Formula  Space group  System  Method  Remark  Result
B1 aluminium nitride  -  C at the N position (CN)  an ML model of the study of a defect (r²SCAN, against HSE06's band edges)  further charges may be stable  defect formation energy (DFE) with E_F at the center of the band gap, under defect-favoring growth conditions 0.2 eV
K3AlSb2  Ibam  K vacancy, in the growth that favours it most  ML-r²SCAN+rVV10 with HSE06 band edges  further charges may be stable  defect formation energy E^f for a mid-gap Fermi level 0.3 eV
triclinic ruthenium tetraphosphide  P-1, #2  O at the P position (OP), Δμ at the growth limit of lowest defect ΔH_f  ML-r²SCAN with HSE06 band edges  further charges may be stable  defect formation energy E^f for a mid-gap Fermi level 2.3 eV
Cu2HgSiTe3S  Cm  interstitial Li  an ML model of the study of a defect (r²SCAN+rVV10, against HSE06's band edges)  further charges may be stable  defect formation energy (DFE) with E_F at the center of the band gap, under defect-favoring growth conditions 1.0 eV
tetragonal In3AgAs2S2  P-4m2, #115  Mg at the In position (MgIn), Δμ at the growth limit of lowest defect ΔH_f  ML-r²SCAN+rVV10 with HSE06 band edges  further charges may be stable  defect formation energy E^f for a mid-gap Fermi level 1.4 eV
tetragonal Cd3HgTe4  I-42m, #121  F at the Te position (FTe), Δμ at the growth limit of lowest defect ΔH_f  ML-r²SCAN+rVV10 with HSE06 band edges  further charges may be stable  defect formation energy E^f for a mid-gap Fermi level 1.3 eV
tetragonal Pb2Ge7O16  P-4b2, #117  Al at the Ge position (AlGe), Δμ at the growth limit of lowest defect ΔH_f  ML-r²SCAN with HSE06 band edges  further charges may be stable  defect formation energy E^f for a mid-gap Fermi level 0.2 eV
monoclinic ZnSiAsP  Cc, #9  P vacancy (VP), Δμ at the growth limit of lowest defect ΔH_f  ML-r²SCAN with HSE06 band edges  further charges may be stable  defect formation energy E^f for a mid-gap Fermi level 2.5 eV
orthorhombic silver tetrathioarsenate  Pmn21, #31  F at an interstitial site (F_i)  an ML model of the study of a defect (r²SCAN, against HSE06's band edges, with one trapped carrier's self-interaction removed)  further charges may be stable  defect formation energy (DFE) with E_F at the center of the band gap, under defect-favoring growth conditions 1.0 eV
trigonal AlSiCN  P3m1, #156  Mg at the Al position (MgAl)  an ML model of the study of a defect (r²SCAN, against HSE06's band edges, with one trapped carrier's self-interaction removed)  further charges may be stable  defect formation energy (DFE) with E_F at the center of the band gap, under defect-favoring growth conditions 0.6 eV
rhombohedral Gd5O2NS4  R3, #146  O vacancy (VO), Δμ at the growth limit of lowest defect ΔH_f  ML-r²SCAN with HSE06 band edges  further charges may be stable  defect formation energy E^f for a mid-gap Fermi level 0.2 eV
LaVO4  P21/c  interstitial Ag  an ML model of the study of a defect (r²SCAN+rVV10, against HSE06's band edges)  further charges may be stable  defect formation energy (DFE) with E_F at the center of the band gap, under defect-favoring growth conditions 1.6 eV